These notes report only estimates from a machine-learned model of what the named methods would give, not calculations or measurements. Some random noise has been added.

We consider the Mg_Si substitutional defect at the interface that SiGe(110) forms with Hf4CuSi4 (remark: an idealized interface), for which the ML-r2SCAN segregation energy per dopant atom is -2.89 eV.
For a system consisting of the Ni(111)/ZrO2(001) (baddeleyite structure) boundary decorated with 7.5e14 O atoms per square centimetre (remark: this method failed a lab check: a work of adhesion's change between two substrates), the ML-r2SCAN+rVV10 relaxed separation energy per unit area is 1.11 J/m2.
Going by ML-r2SCAN+rVV10, the separation energy per unit area (after relaxation, impurity kept on the side that minimizes the energy) for the interface between W(110) and HfC(001) (rock salt structure) containing 8.2 atoms of S per square nanometre (remark: this method has passed no lab check, and failed one on pairs that react) should be 0.4 J/m².
When Sb at a site normally held by Si in the interfacial region of Nb3Rh/SiGe(110) (remark: an idealized interface) is treated with ML-r2SCAN, the segregation energy per atom (most stable interface position minus a position inside the semiconductor) is -1.53 eV.
Note that the ML-r2SCAN work of separation after relaxation for an interface holding F at a dose of 4.7e14 cm^-2 between TiN(001) and SiC(110) (zinc blende structure) (remark: not checked against measurements) is 1.2 J/m².
The ML-HSE06 functional places the binding energy of the added interstitial for an interstitial Pd atom bound to the GaV cluster in germanium (remark: all defects neutral) at 3.23 eV.
Note on a single As atom replacing Si sitting between the amorphous Si0.7Ge0.3O2 film and the Si(001) surface (remark: an idealized interface; a learned potential made the glass): interface segregation energy (referenced to the dopant inside the semiconductor, negative if the best interface site attracts it) with ML-r2SCAN is -0.2 eV.
According to ML-HSE06, the total association energy (energy released when the vacancy and all dopants come together, all species neutral) for the ZnSi3V complex in Ge equals 1.35 eV.
Evaluating the pair binding energy (energy of the isolated neutral defects minus that of the neutral pair) for Pd at a site normally held by Ce and one Co atom in an interstitial position side by side in CeO2 with ML-HSE06 gives 3.29 eV.
At the ML-r2SCAN level, the segregation energy per dopant atom for Sc at an interstitial site at the Ta2B/Si(111) interface (remark: an idealized interface) is -3.1 eV.
Question: For one N atom in place of a host Se atom in the first coordination shell of substitutional Ga on the Zn site in ZnSe (remark: all defects neutral), what is the binding energy in ML-HSE06? Answer: 3.1 eV.
ML-r2SCAN | a substitutional Ga atom placed at the Sc-on-Ge(111) interface (remark: an idealized interface) | best-site segregation energy | about -0.6 eV
Result for the nearest-neighbour pair of the Br_Si substitutional defect and a monovacancy in silicon, ML-HSE06 level, binding energy (energy released when two neutral defects form a neutral pair): about 3.1 eV.
